Predictions of a model fitted to DFT for possibly hypothetical materials

At the ML-r2SCAN+rVV10 level, Ni (001)/rock salt-structured VN (110) (remark: this method failed a lab check) shows a work of separation W_sep of 3.9 J/m².
At the ML-r2SCAN+rVV10 level, P-4m2 AlInP2(112) [zincblende (110)] on Pbcn CaNb2O6(100) (remark: this method failed a lab check) shows a work of separation W_sep of 0.8 J/m².
At the ML-r2SCAN level, a (010)-oriented Ba3BiRuIrO9 surface [Cc] shows a surface energy of 0.7 J/m².
According to ML-r2SCAN, the (103) surface of TiAl4 [I4/mmm] has a surface energy of 1.3 J/m².
According to ML-r2SCAN+rVV10, P63/m Nb3Te4(10-10) on P3121 Se(10-10) (remark: this method failed a lab check) has a work of separation W_sep of 1.3 J/m².
According to ML-r2SCAN+rVV10, amorphous Si58Mg37Al5 oxide (remark: a learned potential made the glass) has a ρ of 2.6 g/cm³.
According to ML-r2SCAN, Li2Al2Si3O10·2H2O [Fdd2] has a high-frequency dielectric constant ε∞ of 2.3.
According to ML-r2SCAN, quasi-harmonic to first order, Ti2TaN2 [Cmc21] has a r²SCAN orientation-averaged coefficient of linear thermal expansion at room temperature of 6 10⁻⁶/K.